| Formula | Method | Remark | Formation energy [eV atom⁻¹] |
|---|---|---|---|
| amorphous germanium-silicon-tellurium-sulfur (16 at.% Ge, 19 at.% Si, 31 at.% Te and 34 at.% S) | ML-r²SCAN+rVV10 | a learned potential made the glass | -0.27 |
| amorphous indium-germanium-arsenic-tellurium (11 at.% In, 14 at.% Ge, 7 at.% As and 68 at.% Te) | ML-r²SCAN+rVV10 | a learned potential made the glass | -0.03 |
| amorphous Hf16.9Si9Y6.9Sn1.7O65.5 | ML-r²SCAN+rVV10 | a learned potential made the glass | -3.45 |
| amorphous indium-tin-sulfur (72 at.% In, 10 at.% Sn and 18 at.% S) | ML-r²SCAN+rVV10 | a learned potential made the glass | -0.12 |
| amorphous Zn30.8P12.6O45.3N11.3 | ML-r²SCAN+rVV10 | a learned potential made the glass | -1.70 |
| amorphous germanium-antimony-tellurium (26 at.% Ge, 7 at.% Sb and 67 at.% Te) | ML-r²SCAN+rVV10 | a learned potential made the glass | 0.06 |
| amorphous Hf13.2Si13.2Al8.3O65.3 | ML-r²SCAN+rVV10 | a learned potential made the glass | -3.28 |
| amorphous silicon-selenium-sulfur (24 at.% Si, 6 at.% Se and 70 at.% S) | ML-r²SCAN+rVV10 | a learned potential made the glass | -0.42 |
| amorphous Si11.9P11.3B8.3Al1.7O66.9 | ML-r²SCAN+rVV10 | a learned potential made the glass | -2.63 |
| amorphous Ti21.1Al14.7O64.2 | ML-r²SCAN+rVV10 | a learned potential made the glass | -3.26 |
| amorphous Sr19Ge15.6Pb7.6O57.8 | ML-r²SCAN+rVV10 | a learned potential made the glass | -2.38 |
| amorphous B24.4Sc18.4Ba3.2O27N27 | ML-r²SCAN+rVV10 | a learned potential made the glass | -2.19 |
| amorphous iron-yttrium-cobalt (79 at.% Fe, 14 at.% Y and 7 at.% Co) | ML-r²SCAN | a learned potential made the glass | 0.10 |
| amorphous Fe58B20Co12Nb10 | ML-r²SCAN | a learned potential made the glass | 0.01 |
| amorphous tin-phosphorus-sulfur (53 at.% Sn, 13 at.% P and 34 at.% S) | ML-r²SCAN+rVV10 | a learned potential made the glass | -0.14 |
| amorphous tungsten-selenium-sulfur (44 at.% W, 51 at.% Se and 5 at.% S) | ML-r²SCAN+rVV10 | a learned potential made the glass | -0.29 |